Machine-learning estimates, not calculations

Calculations on B on In's site next to Y on In's site in zinc-blende InP with estimated HSE06 yield a Fermi-level-dependent binding energy at the valence band's top of 0.12 eV.
With ML-estimated HSE06, we obtain for one Sr atom in place of a host Hf atom and the K-on-Hf substitution on neighbouring sites in Hf0.5Zr0.5O2 in hafnia's polar orthorhombic form, with Hf and Zr in alternate (001) planes a reaction energy gain for K_Hf(-1) + Sr_Hf(-2) → K_Hf–Sr_Hf(-3) of 0.18 eV.